Predictions of a model fitted to DFT for possibly hypothetical materials (not calculations)

ML-r²SCAN run on cubic In3GaO in Pm-3m, (111) face finished: WF = 4.06 eV
ML-HSE06 + spin-orbit coupling run on Ge/In0.1875Al0.8125As0.25P0.625Sb0.125 heterojunction, pseudomorphic on Si(001) (remark: this method failed a lab check) finished: hole barrier from Ge into In0.1875Al0.8125As0.25P0.625Sb0.125 = 1.03 eV
ML-r²SCAN run on Cr8Ni in I4/mmm finished: Drude plasma energy ħΩ_p = 2.17 eV
ML-G0W0 with spin-orbit coupling run on rhombohedral ordered Cs0.625Rb0.375F in R-3m finished: estimated energy band gap = 9.25 eV
ML-r2SCAN+U and HSE06 run on RbCuCoF6 in Pmn21 finished: electronic part of the relative permittivity (εel) = 2.40
ML-HSE06 + spin-orbit coupling run on In0.75Al0.25P/In0.5Al0.5As0.9375Sb0.0625 on GaAs(110) (remark: this method failed a lab check) finished: hole barrier from In0.75Al0.25P into In0.5Al0.5As0.9375Sb0.0625 = -0.56 eV
ML-r2SCAN with hybrid band edges run on a-Al0.6Ta0.4O1.9/Ge stack (remark: a learned potential made the glass; this method failed a lab check) finished: conduction band offset (CBO, Al0.6Ta0.4O1.9 relative to Ge) = 2.29 eV
ML-r2SCAN with HSE06 band edges run on barium tetragermanate-type BaSi4O9 in P321, point defect Ge_{Si}, in the growth that favours it most (remark: further charges may be stable) finished: defect formation energy E^f for a mid-gap Fermi level = 0.27 eV
ML-r²SCAN run on triclinic La2Tb2SiGe2O11 in P-1, at 300 K finished: lattice thermal conductivity κ_pure of isotopically pure material = 2.39 W/mK
ML-r²SCAN run on LaBiSe in P4/nmm, (001) surface finished: adsorption energy of CO calculated with the r²SCAN functional = -0.42 eV
ML-r²SCAN run on LaZnAl3 in I4mm finished: Drude plasma energy ħΩ_p = 3.53 eV
an ML model of the study of adsorption in HSE06+D4 (starting from r2SCAN's structures) run on MgZn2CoSb10Mo10 in P-6m2, (10-12) surface finished: HSE06-D4 adsorption energy of CO = -2.09 eV